Estimated by a model fitted to DFT

When interstitial Ta (Ta_i) diffusion in θ-Al2O3 (+3 charge state) is calculated with surrogate HSE06, the migration barrier is 1.73 eV.
We ran ML-estimated HSE06 on interstitial S (S_i) diffusion in monoclinic ZrO2 (neutral) and found that its migration barrier is 1.85 eV.
We ran ML-estimated HSE06 on Ti migration by the vacancy mechanism in BeO (space group P63mc) (wurtzite, on Be's site, paired with a vacancy of Be, charge 0) and found that its migration barrier is 2.32 eV.
When Ge-vacancy-assisted migration of Ge-site Cu in rutile GeO2 (-6 charge state) is calculated with surrogate r²SCAN, the migration barrier is 2.25 eV.